Surrogate-model predictions

With ML-r2SCAN+rVV10, we obtain for Pt$_3$Sn(111) on a WSi$_2$(110) (molybdenum disilicide type) substrate (remark: this method has passed no lab check, and failed one on pairs that react) a work of interfacial separation per unit area of 3.62 J/m^2.
Calculations on Ir$_3$Ge$_7$(110) (Im$\bar{3}$m) on top of CdAs$_2$(110) (I4$_1$22) with ML-r2SCAN+rVV10 (remark: this method failed a lab check: work of separation) yield an interface separation energy of 1.24 J/m^2.
With ML-r2SCAN+rVV10, we obtain for YRh$_2$(111) (Fd$\bar{3}$m) on top of SiC$_2$N$_4$(111) (Pn$\bar{3}$m) (remark: this method failed a lab check: work of separation) an interface separation energy of 2.05 J/m^2.
Calculations on SrP(10$\bar{1}$0) (P$\bar{6}$2m) on top of BiOBr(001) (P4/nmm) with ML-r2SCAN+rVV10 yield an interface separation energy of 0.62 J/m^2.
Calculations on TiRu(100) (Pm$\bar{3}$m) on top of BaCu$_2$S$_2$(001) (Pnma) with ML-r2SCAN+rVV10 (remark: this method failed a lab check: work of separation) yield an interface separation energy of 3.23 J/m^2.
With ML-r2SCAN+rVV10, we obtain for P2/c GdTaO4(001) on Pnnm FeAs2(010) an interface separation energy of 0.95 J/m^2.
Calculations on ThTe(110) (Pm$\bar{3}$m) on top of MnPt(001) (P4/mmm) with ML-r2SCAN+rVV10 yield an interface separation energy of 2.94 J/m^2.
Calculations on Cmcm ZrSi2(010) on Pcca BiGaO3(100) with ML-r2SCAN+rVV10 (remark: this method failed a lab check: work of separation) yield an interface separation energy of 2.7 J/m^2.
Calculations on BiTi$_8$O$_7$(010) (Cmmm) on top of TiAl$_3$(001) (I4/mmm) with ML-r2SCAN+rVV10 yield an interface separation energy of 2.2 J/m^2.
Calculations on TbZn(100) (Pm$\bar{3}$m) on top of LaSn$_3$(111) (Pm$\bar{3}$m) with ML-r2SCAN+rVV10 yield an interface separation energy of 1.98 J/m^2.
With ML-r2SCAN+rVV10, we obtain for I4/mcm Co2B(211) on Fm-3m TbAs(100) an interface separation energy of 2.31 J/m^2.
Calculations on F-43m TiNiSn(110) on P21/c As2Se3(010) with ML-r2SCAN+rVV10 yield an interface separation energy of 1.58 J/m^2.